Q: What does an ML model of a learned potential give for amorphous Si-Al-O-N (cation ratio Si:Al = 84:16, N/(N+O) = 0.28)?
A: The density is 2.6 g/cm³.

Task: estimate the ML-r2SCAN result for the (01-12) surface of Rb2Mo2O7 (P-3m1).
Answer: surface energy 0.2 J/m2

Task: estimate the ML-HSE06 result for Pb4TcO6 (Cc).
Answer: electronic permittivity 6.2

Task: estimate the ML-r2SCAN result for amorphous Si0.42Ta0.3Al0.28Ox (remark: a learned potential made the glass).
Answer: formation energy -3.0 eV/atom

Q: What does ML-r²SCAN+rVV10 give for AuPd2Sb2 (I4/mmm)?
A: The plasma frequency is 6.1 eV.

Q: What does ML-r²SCAN with HSE06 band edges give for Nb on W's site in Sr3WN4 (Pmn21) (remark: further charges may be stable)?
A: The transition level above valence band (0/-1) is 0.8 eV.

Q: What does ML-r2SCAN give for orthorhombic MgB12C2?
A: The electronic permittivity by r2SCAN is 7.4.

Task: estimate the ML-r²SCAN+U result for Ca2Sc2O5 (Fmmm).
Answer: hole mass 1.6 m_e

Task: estimate the ML-HSE06, on the structure from r²SCAN+rVV10 result for K2VSbS5 (Pnma).
Answer: electronic permittivity in HSE06 4.8

Q: What does ML-r2SCAN give for the (010) surface of Hf6Si3C (Cmc2_1)?
A: The surface energy is 2.1 J/m2.

Q: What does ML-r²SCAN+rVV10 with HSE06 band edges give for P63/m Ba4Ta2O9(10-10) on R-3m LiRhO2(0001)?
A: The valence offset (film less substrate) is -0.8 eV.

Task: estimate the ML-r²SCAN with hybrid band edges result for an a-La0.6Hf0.4O1.7/GaN gate stack (remark: a learned potential made the glass; this method failed a lab check).
Answer: electron barrier 1.8 eV

Q: What does ML-r²SCAN+rVV10 with HSE06 band edges give for Hf(0001) in contact with B-type pentoxide-structured Ta2O5(111)?
A: The electron barrier is 0.6 eV.

Task: estimate the ML-r²SCAN+rVV10 with HSE06 band edges result for Si(110) (Fd-3m) grown on AlInN2(010) (Pmc2_1) [wurtzite (10-10)], coincidence cell 2.
Answer: valence offset (film less substrate) 1.6 eV

Task: estimate the ML-r²SCAN+rVV10 result for amorphous Zr0.73Ta0.21Y0.06Ox (remark: a learned potential made the glass).
Answer: Young's modulus 130 GPa

Q: What does ML-HSE06 + spin-orbit coupling give for the AlAsSb (Sb fraction 0.4375)/Al0.4375Ga0.5625As0.3125Sb0.6875 interface, (001) orientation, at the in-plane lattice constant of GaSb (remark: this method failed a lab check)?
A: The hole barrier from the first layer into the second is -0.3 eV.

Q: What does ML-HSE06 give for Sr2YCrO6 (P2_1/c)?
A: The mean electron effective mass is 1.1 m_e.

Task: estimate the ML-r2SCAN result for the C_N + N_C antisite pair in HfZrCN4 (P-3m1) (charge: 0).
Answer: energy to exchange two nearby atoms 2.6 eV

Q: What does ML-r²SCAN on a learned potential's paths give for Si migration by the vacancy mechanism in Ba3Si5 (Cmcm) (path: the easiest)?
A: The migration barrier is 1.6 eV.

Q: What does ML-r2SCAN give for the (110) surface of GeP (I4mm)?
A: The work function is 4.6 eV.

Q: What does ML-r²SCAN with HSE06 band edges give for Ta3B4/ZnO(0001) (remark: this method failed a lab check)?
A: The electron barrier is -0.6 eV.

Q: What does ML-r²SCAN+D3 give for amorphous Ge27As5Se68 (remark: a learned potential made the glass)?
A: The predicted gap without tail states is 1.7 eV.

Task: estimate the ML-r2SCAN result for SrTi(PO4)2 (P-3m1).
Answer: predicted band gap 2.6 eV

Task: estimate the ML-r²SCAN+rVV10 result for CrH2C4NbO4 (Cmce) (remark: without LO-TO splitting).
Answer: highest zone-center phonon frequency 2824 cm-1

Task: estimate the ML-r²SCAN+U and HSE06 result for TiB4O2N4 (P-1).
Answer: static dielectric constant 8

Task: estimate the ML-r2SCAN result for ZrPdGe (P-62m).
Answer: predicted band gap 0.0 eV

Q: What does ML-r²SCAN with HSE06's shift give for amorphous Ti0.49Lu0.36Zr0.15Ox (remark: a learned potential made the glass; this method failed a lab check)?
A: The predicted Tauc gap is 4.3 eV.

Task: estimate the ML-r2SCAN result for amorphous Si-Al-O-N (cation ratio Si:Al = 54:46, N/(N+O) = 0.08) (remark: a learned potential made the glass).
Answer: static dielectric constant 6.0

Q: What does ML-HSE06 give for the (011) surface of Ba2ScAlO5 (Imma) (from the bulk band edges)?
A: The ionization energy is 4.2 eV.

Q: What does ML-r2SCAN give for crystalline Ti3HfC4 on amorphous Al2O3 with 7 O/nm² between them (remark: a learned potential made the glass; this method failed a lab check)?
A: The effective work function is 4.2 eV.

Task: estimate the ML-r2SCAN result for the (107) surface of Ta3Ni2 (I4/mmm).
Answer: work function 4.4 eV

Q: What does ML-r²SCAN with HSE06 band edges give for a missing oxygen atom (VO) in Ra2ScGaO5 (Imma) (in the growth that favours it most) (remark: further charges may be stable)?
A: The formation energy with Fermi level in mid gap is 0.1 eV.